A fitted model's guesses

With ML-r²SCAN+rVV10, we obtain for the (013) facet of AgSO3F (P-1) an IP of 7.09 eV.

Calculations on the (310) facet of CrAsO4 (Cmmm) with ML-r²SCAN yield an IP of 6.52 eV.

With ML-r²SCAN+rVV10, we obtain for the (210) facet of o-MnErO3 (remark: 4f levels left out) an IP of 4.93 eV.

Calculations on the (10-110) surface of Na4CoIr3S8 (R-3m) with ML-r²SCAN yield an IP of 4.28 eV.

With ML-r²SCAN, we obtain for the (001) surface of Sc11W5O32 (P2) an IP of 6.15 eV.

Calculations on the (111) facet of RuInRa2O6 (Fm-3m) with ML-LDA yield an IP of 4.24 eV.

Calculations on the (101) facet of AgSbSe (Pnma) with ML-r²SCAN yield an IP of 4.81 eV.

Calculations on the (1-11) surface of Hf16O31Te (P1) with ML-r²SCAN+rVV10 yield an IP of 5.57 eV.

Calculations on the (001) facet of BaB5H13 (P-4m2) with ML-r²SCAN yield an IP of 7.38 eV.

Calculations on the (010) surface of Ca4RhGa3O10 (P21/c) with ML-r²SCAN yield an IP of 5.02 eV.

With ML-r²SCAN, we obtain for the (111) facet of TlKCs2F6 (Fm-3m) an IP of 5.92 eV.

Calculations on the (010) facet of Ga2CoGeN4 (Pc) with ML-r²SCAN yield an IP of 4.90 eV.

Calculations on the (111) facet of antifluorite Ca2Ge with ML-r²SCAN+rVV10 yield an IP of 2.82 eV.

With ML-r²SCAN+rVV10, we obtain for the (021) facet of InK4Cl5 (C2/m) an IP of 5.15 eV.

Calculations on the (130) facet of Cd10As2Se7 (Cmc21) with ML-r²SCAN yield an IP of 5.61 eV.

Calculations on the (11-20) facet of AlBePS (R3m) with ML-r²SCAN yield an IP of 6.03 eV.

Calculations on the (110) facet of Sn7Zn7Sb2P12 (I-42d) with ML-r²SCAN+rVV10 yield an IP of 5.19 eV.

With ML-r²SCAN+rVV10, we obtain for the (211) facet of Ag3Ge2Si3P6 (I-43m) an IP of 5.17 eV.

With ML-r²SCAN+rVV10, we obtain for the (001) facet of Na3ICl2 (Immm) an IP of 6.23 eV.

With ML-r²SCAN, we obtain for the (010) surface of HfZr3Sn4O12 (Pc) an IP of 5.38 eV.

With ML-r²SCAN+U, we obtain for the (21-1) surface of C4H9CdCl3N2O (P21/c) an IP of 7.15 eV.

With ML-r²SCAN, we obtain for the (0001) surface of Zr6CCl12 (R-3) an IP of 4.28 eV.

With ML-r²SCAN, we obtain for the (10-1) facet of ZrZn2GeN4 (Pm) an IP of 4.75 eV.

With ML-r²SCAN+D4, we obtain for the (10-13) facet of BiCsTe2 (P63/mmc) an IP of 4.28 eV.

Calculations on the (110) facet of MgSr4Te5 (I4) with ML-r²SCAN yield an IP of 4.88 eV.

With ML-r²SCAN, we obtain for the (210) surface of Sr4UO7 (P21) an IP of 4.08 eV.

Calculations on the (11-20) facet of AlBiO3 (R-3) with ML-r²SCAN+rVV10 yield an IP of 5.94 eV.

Calculations on the (100) surface of CaMgGeO4 (Pnma) with ML-r²SCAN yield an IP of 4.45 eV.

With ML-r²SCAN, we obtain for the (10-10) facet of AuMnF9 (P-3) an IP of 9.57 eV.

Calculations on the (01-12) facet of ZrSr5Ge4O15 (R-3m) with ML-r²SCAN+rVV10 yield an IP of 5.75 eV.

Calculations on the (011) facet of Al2ZnCu2S5 (C222) with ML-r²SCAN+rVV10 yield an IP of 5.45 eV.

With ML-r²SCAN, we obtain for the (012) facet of InRbAs2O7 (P-1) an IP of 7.00 eV.